Surrogate-model predictions

bixbyite Y2O3, F on the O sublattice in the first coordination shell of substitutional Cl on the O site
functional: estimated HSE06
remark: shallow levels aren't counted
ε(-1/-2) − E_V: 5.51 eV

HfZrO4 (Pc), one O atom in an interstitial position and one Be atom in place of a host Zr atom side by side, an ordered alloy
functional: surrogate HSE06
remark: shallow levels aren't counted
transition level above valence band (0/-2): 1.82 eV

bulk hexagonal BN, C_B-Fe_i pair
functional: ML-HSE06
remark: shallow levels aren't counted
ε(0/-1) above the valence band maximum: 4.21 eV

LiTaO3, Sc_i in charge state +3, rhombohedral
functional: estimated HSE06
migration barrier: 2.62 eV